Within ML-r²SCAN, Cu₂Si₃Ir₃ (P-4m2) is found to have a root mean square (RMS) electron velocity on the Fermi surface of 5.11 ×10⁵ m/s.